Predictions of a model fitted to DFT for known or invented materials (not simulated directly):

- Zr13Zn2 [P-1]: ML-r²SCAN maximum plasma frequency 2.03 eV
- Sc3Pd2Zn2Si4 (scandium palladium zinc silicide) [Immm]: ML-r²SCAN product of resistivity and electron mean free path along the most favourable axis 20.5 ×10⁻¹⁶ Ω m²
- Ba3SrCa2Te6 (barium strontium calcium telluride) [C2/m], (11-2) surface plane, from the bulk band edges: ML-r2SCAN+rVV10 CBM depth below vacuum 2.73 eV
- Ti4Bi2N (titanium bismuth nitride) [I4/mmm]: ML-r²SCAN formation energy with SOC -0.67 eV/atom